Calculated results with some random noise added

We ran approximate HSE06 on the Ca_Al-Mg_Al complex in alpha-Al2O3 in R-3c and found that its -1/-2 charge-state transition energy above the VBM is 2.2 eV.
We ran approximate HSE06 on a vacancy on the O sublattice adjacent to substitutional Hf on the Y site in cubic Y2O3 in Ia-3 and found that its binding energy (positive if they attract) (Fermi level at the host's own trapped hole's level) is -0.48 eV.
When the N_O-V_O pair in rock-salt MgO is calculated with approximate HSE06 (remark: N_O–v_O(+5) may not be converged), the fixed-charge binding energy (q = +5) is -0.54 eV.
We ran approximate HSE06 on the nearest-neighbour configuration of a single Sr atom replacing Hf and substitutional La on the Hf site in monoclinic HfO2 in P21/c and found that its complex binding energy with E_F at mid-gap is -0.05 eV.
When one Fe atom in place of a host Ga atom in the first coordination shell of the V_Ga defect in wurtzite GaN is calculated with approximate HSE06, the energy released by the reaction Fe_Ga(0) + v_Ga(-3) → Fe_Ga–v_Ga(-3) is 0.03 eV.
We ran approximate HSE06 on the interstitial B atom in the -1 charge state in SiGe, ordered as zinc blende (the real alloy is random) and found that its migration barrier (in all three dimensions) is 0.98 eV.
When Bi_Si with a neighbouring V_Si, q = -2 in SiC in P63mc (4H, unpaired electrons: 1) is calculated with approximate r2SCAN, the long-range migration barrier (within the (0 0 1) plane) is 3.14 eV.
When Pt on Si's site next to Zn on Si's site in diamond cubic Si is calculated with approximate HSE06 (remark: at or just beyond a band edge in HSE06), the -1/-2 charge-state transition energy above the VBM is 1.34 eV.
We ran approximate HSE06 on Mg substituting for Zn as a nearest neighbour of Sn at a site normally held by Ga in InGaZnO4 in P2/m (an ordered alloy) and found that its E_B (neutral) is -0.12 eV.
When S occupying one O site and an interstitial Cu atom side by side in α-quartz SiO2 is calculated with approximate HSE06 (remark: the host may rearrange around S_O–Cu_i(-1); the host may rearrange around Cu_i(-1)), the energy released by the reaction S_O(0) + Cu_i(-1) → S_O–Cu_i(-1) is 0.86 eV.
We ran approximate HSE06 on the first-neighbour pair formed by an extra H atom between lattice sites and Al at a site normally held by Ge in tetragonal GeO2 and found that its neutral binding energy is 3.84 eV.
We ran approximate HSE06 on a P_C substitution next to Si substituting for C in diamond (C) (remark: the host may rearrange around P_C–Si_C(-3)) and found that its -1/-3 charge-state transition energy above the VBM is 5.69 eV.
When a complex of a fluorine interstitial and interstitial hydrogen in monoclinic ZrO2 is calculated with approximate HSE06 (remark: F_i–H_i can rearrange into a lower defect), the transition level above valence band (+1/0) is 0.99 eV.